ML estimates for materials that may not exist:

| Formula | Space group | Case | Method | Electron work function [eV] |
|---|---|---|---|---|
| Be2CuPt | P4/mmm | (110) surface | ML-r²SCAN | 4.92 |
| TcMoTi | Cmcm | (111) facet | ML-r2SCAN+rVV10 | 4.23 |
| Rh₂CeB₂ | Fddd | (001) facet | ML-r²SCAN | 3.02 |
| Ti₂BaN₃ | Immm | (001) facet | ML-r²SCAN | 1.78 |
| ZrCoCu | Imma | (301) surface | ML-r²SCAN | 3.89 |
| Y₄SiSn₄Ge₃ | P6₃/mmc | (10-10) facet | ML-r²SCAN | 3.86 |
| Cu2PtSb | F-43m | (110) surface | ML-r2SCAN+rVV10 | 4.76 |
| B₃Se₂Te₂ | C2/m | (20-1) facet | ML-r2SCAN+rVV10 | 4.72 |
| Lu2MnCo2 | Immm | (103) surface | ML-r²SCAN | 3.56 |
| Al₄PtBa₃ | Pmmn | (120) facet | ML-r²SCAN | 2.47 |
| YZn₂TePdRh₂ | R3m | (10-14) facet | ML-r²SCAN | 3.94 |
| WVNb | Imma | (121) facet | ML-r²SCAN | 4.07 |
| Tc₂MoN₂ | P6₃/mmc | (10-11) facet | ML-r²SCAN | 4.73 |
| Os2FeGe | Fm-3m | (100) surface | ML-r²SCAN | 4.54 |
| Ag₂PdBa₃ | Pnma | (101) facet | ML-r²SCAN | 2.22 |
| W₃Ti | Cmcm | (130) facet | ML-r²SCAN | 4.17 |
| NbTlO₂F | P4/mmm | (100) facet | ML-r²SCAN | 3.50 |
| Au₂Sc₃La | Pmc2₁ | (110) facet | ML-r²SCAN | 3.10 |
| BeTlLa₂ | P6₃/mmc | (10-10) facet | ML-r2SCAN+rVV10 | 3.02 |
| Zn₃Au₂Cu₂ | R-3m | (11-20) facet | ML-r²SCAN | 4.78 |
| SnTiCu₂ | P4/mmm | (112) facet | ML-r²SCAN | 4.34 |
| P₄Al₁₃ | C2/m | (11-1) facet | ML-r²SCAN | 4.19 |
| SnZn | Fd-3m | (110) surface | ML-GGA-PBEsol | 4.31 |
| AlCu₂La₂ | C2/c | (110) facet | ML-r²SCAN | 2.42 |